Approximate values: calculated results with some random noise added.

The approximate HSE prediction for the 2D migration barrier in the (0 0 1) plane of Ag hopping between interstitial positions in hexagonal AlN (aluminium nitride) (P6$_3$mc, wurtzite, q=+1) is 0.9 eV.
This section concerns the $\mathrm{V_{O}}$–$\mathrm{H_{i}}$ center in tetragonal ZrSiO$_4$ (zirconium(IV) silicate) (I4$_1$/amd), whose metastable transition level ε(3+/2+) measured down from the CBM in approximate HSE is 2.15 eV.
For Ba$_2$ZrS$_4$ (110) (I4/mmm) on MoSe$_2$ (0001) (P6$_3$/mmc), the conduction band discontinuity ΔE$_c$ (positive if higher in Ba$_2$ZrS$_4$) expected from approximate r²SCAN+rVV10 with HSE06 band edges is about -0.8 eV.
[approximate PBE0] The binding energy E$_b$ ($\mathrm{La_{Al}}^{•}$ + $\mathrm{Y_{Al}}^{•}$ ⇌ ($\mathrm{La_{Al}}$–$\mathrm{Y_{Al}}$)$^{••}$, positive means attraction) for La on Al's site next to Y on Al's site in α-Al2O3 (R-3c) is about 0.79 eV.
Within the approximate r²SCAN approximation, the change in the band discontinuities (Si$_{0.75}$Ge$_{0.25}$ minus silicon) for C substituting for Ge or Si at the Si$_{0.75}$Ge$_{0.25}$/Si(110) heterointerface (0.6×10¹⁴ per cm²) (remark: the alloy is an ordered stand-in) takes the value about 0.01 eV.
Entry for the $\mathrm{C_{O}}$–$\mathrm{Y_{Al}}$ center in alpha-aluminum(III) oxide (R$\bar{3}$c) (remark: C_O–Y_Al(+4) may not be converged; the host may rearrange around C_O–Y_Al(+4)): approximate HSE metastable transition level ε(5+/4+) measured down from the CBM = 7.80 eV.
The conduction band discontinuity ΔE$_c$ (positive if higher in MgAl$_2$O$_4$) obtained with approximate r²SCAN+rVV10 with HSE06 band edges for MgAl$_2$O$_4$ (110) (Fd$\bar{3}$m) on Ag$_2$SeO$_4$ (011) (Fddd) is 4.74 eV.
Estimated conduction band discontinuity ΔE$_c$ (positive if higher in Hf$_2$N$_2$S) for P-3m1 Hf2N2S(01-11) on F-43m BeS(110) (approximate r²SCAN+rVV10 with HSE06 band edges): about -1.33 eV.
The table lists the approximate HSE binding energy E$_b$ (neutral defects, positive means attraction) for the $\mathrm{Si_{Al}}$–$\mathrm{Y_{Al}}$ center in α-aluminum(III) oxide as about 0.35 eV.
If you need the CBO (Sc$_{0.6}$Hf$_{0.4}$O$_{1.7}$ relative to 4H-SiC) for 4H-SiC covered by a-Sc$_{0.6}$Hf$_{0.4}$O$_{1.7}$ (remark: a learned potential made the glass; this method failed a lab check: barrier for electrons), approximate r²SCAN with hybrid band edges gives 0.58 eV.
The approximate r²SCAN+rVV10 with HSE06 band edges functional places the conduction band discontinuity ΔE$_c$ (positive if higher in BaTiO$_3$) for BaTiO$_3$ (100) (Amm2) on MgGeAs$_2$ (100) (I$\bar{4}$2d) at about -0.51 eV.
Question: For Ge migration by the vacancy mechanism in Al2O3 (C2/m, θ-phase, on Al's site, paired with a vacancy of Al, charge -2), what is the upper limit on E$_{mig}$ for (1 0 0) in-plane diffusion in approximate r²SCAN? Answer: about 3.56 eV.
Estimated separation work for Bi$_2$Te$_3$ (0001) (R$\bar{3}$m)/BeTe (110) (F$\bar{4}$3m) (approximate r²SCAN+rVV10): 0.67 J/m².
